Compound; Space group; Method; Remark; Maximum zone-center phonon frequency (no LO-TO splitting) [1/cm]
SrZr4Si4Ge6; C2221; ML-r2SCAN; without LO-TO splitting; 353
ZnTeRuO6; P-1, No. 2; ML-r2SCAN; without LO-TO splitting; 733
potassium mercury hydride K2HgH4; I4/mmm, No. 139; ML-r2SCAN; without LO-TO splitting; 1690
lead technetium oxide PbTc2O8; P31m, No. 157; ML-r2SCAN; without LO-TO splitting; 999
Zr6B2C3SeO20; P21/c, No. 14; ML-r2SCAN; without LO-TO splitting; 1781
copper tin ruthenium oxide CuSnRuO4; Imma, No. 74; ML-r2SCAN; without LO-TO splitting; 641
yttrium scandium chromium sulfide Y2ScCrS6; P21/c, No. 14; ML-r²SCAN+rVV10; without LO-TO splitting; 370
ScSiS3; R-3; ML-r²SCAN+rVV10; without LO-TO splitting; 591